Machine-learning estimates, not calculations

ML-predicted r2SCAN+rVV10 gives cubic LuMg(110) on orthorhombic V₃B₄(001) a work of separation W_sep of 3.48 J/m².

ML-predicted r2SCAN+rVV10 gives hexagonal Pt₂Si₃(0001) on tetragonal WSi₂(110) a work of separation W_sep of 3.22 J/m².